Estimates from a network trained on simulations for real and hypothetical materials:

crystal; functional; remark; static relative permittivity
non-crystalline SiPOxNy (Si:P = 84:16, O:N = 57:43); ML-r²SCAN; a learned potential made the glass; 5.8
non-crystalline As8O89Se3; ML-r²SCAN; a learned potential made the glass; 7.5
amorphous Hf63Y23Al14 oxynitride with 60% N; ML-r²SCAN; a learned potential made the glass; 22
non-crystalline As14Ge15Se45Te26; ML-r²SCAN; a learned potential made the glass; 13
amorphous HfO2–Al2O3–MgO (82.2 mol% HfO2, 11.1 mol% Al2O3, 6.7 mol% MgO); ML-r²SCAN; a learned potential made the glass; 17
non-crystalline Ti0.56B0.44O1.78; ML-r²SCAN; a learned potential made the glass; 14
amorphous Ba62Al38 oxynitride with 11% N; ML-r²SCAN; a learned potential made the glass; 15
non-crystalline Ga0.71Zn0.29O1.355; ML-r²SCAN; a learned potential made the glass; 12
non-crystalline Al0.48Si0.36K0.16O1.52; ML-r²SCAN; a learned potential made the glass; 6.1
non-crystalline SiNbOxNy (Si:Nb = 88:12, O:N = 84:16); ML-r²SCAN; a learned potential made the glass; 5.5
non-crystalline Sb21Te22W57; ML-r²SCAN; a learned potential made the glass; 20
amorphous Cu26Al25W25La24 oxide; ML-r²SCAN; a learned potential made the glass; 14
non-crystalline Ge40La41Se19; ML-r²SCAN; a learned potential made the glass; 23
non-crystalline Al0.9Nb0.1O1.6; ML-r²SCAN; a learned potential made the glass; 10
non-crystalline Te0.82Ge0.15Zr0.03O2; ML-r²SCAN; a learned potential made the glass; 20
amorphous Ti56Ta28Nb10Si6 oxide; ML-r²SCAN; a learned potential made the glass; 23